Y2Ni5Ca in I4/mmm / ML-DFT (r2SCAN) / DOS(EF): 0.600 per eV per atom